Estimates from a network trained on simulations (not simulated directly):

* Ca5H8 [I4/m]: ML-PBEsol bulk modulus B_0 40.8 GPa
* KCu₂FeV₂O₉ [Cmcm, no. 63]: ML-r2SCAN+U bulk modulus B_0 91 GPa
* Sc₆As₅S [C2/m, no. 12]: ML-r2SCAN+rVV10 bulk modulus B_0 96 GPa
* La2InNi3 [Fmmm]: ML-r2SCAN bulk modulus B_0 76 GPa